Crystal	Space group	Functional	Incompressibility [GPa]
Hf₂Co₂H	Cmce	ML-r2SCAN	150